Output of a DFT surrogate for real and hypothetical materials (not calculations)

ML-r²SCAN, quasi-harmonic to first order run on ScNbO4 (#15) finished: r2SCAN-calculated average linear thermal expansivity at T = 300 K = 9.7 ×10⁻⁶ K⁻¹
ML-r²SCAN, quasi-harmonic to first order run on Hf3VGa2N2 (#156) finished: r2SCAN-calculated average linear thermal expansivity at T = 300 K = 8.0 ×10⁻⁶ K⁻¹